Compound & Space group & Case & Theory & Remark & Result \\
\hline
Cu (copper) & - & isolated Sn impurity & ML-DFT (r2SCAN) & - & heat of solution from its element 0.53 eV \\
ZrO2 with a Hf3Mg metal gate & - & - & ML-DFT (r2SCAN) & a learned potential made the glass; this method failed a lab check & effective work function 3.61 eV \\
R-3 ZnSnF6(01-12) on P63mc BN(10-10) & - & - & ML-r2SCAN+rVV10 with HSE06 band edges & - & valence offset (film less substrate) -3.75 eV \\
Ta2Ni on an InAlP2(001) substrate & - & - & ML-DFT (r2SCAN) & - & interface energy 0.25 J/m² \\
MgCN2 & I-4m2 & interstitial H & an ML model of the study of a defect (r2SCAN, against HSE06's band edges) & further charges may be stable & defect's formation energy in mid-gap, under the growth that favours it 2.27 eV \\
CaMnS4Si (010) surface & Cmcm & from the bulk band edges & ML-hybrid DFT (HSE06) & - & ionization energy 6.89 eV \\
O48PdSi23 & C2 & - & ML-DFT (r2SCAN) & - & estimated band gap 1.16 eV \\
IrSi3Te2 & Fmmm & - & ML-r2SCAN+rVV10 & - & shear modulus 34.0 GPa \\
Ge7MgMn8Si2W14 & Cmcm & - & ML-r2SCAN, quasi-harmonic to first order & - & mean linear thermal expansion at 300 K by r2SCAN 8.0 10⁻⁶/K \\
Fm-3m Au(110) on R-3c NdAlO3(10-14), fit 2 & - & - & ML-r2SCAN+rVV10 & this method failed a lab check & work of separation 0.97 J/m² \\
intermetallic MnAl2 & I4/mmm & - & ML-DFT (PBEsol) & - & estimated band gap 0.00 eV \\
PtBaF6 & C2/c & - & ML-DFT (r2SCAN) & - & estimated band gap 3.11 eV \\
H6NaP (10-10) surface & R3 & - & ML-r2SCAN+rVV10 & - & surface energy 0.16 J/m² \\
GeSU (112) surface & P4/nmm & - & ML-DFT (r2SCAN) & - & work function 3.68 eV \\
a-Si17.2P10.1Ba6.4O66.2 & - & - & ML-r2SCAN+rVV10 & a learned potential made the glass & density 3.03 g/cm³ \\
a-Lu18.4Al16Si4.7O60.9 & - & - & ML-r2SCAN+rVV10 & a learned potential made the glass & formation energy -3.45 eV/atom \\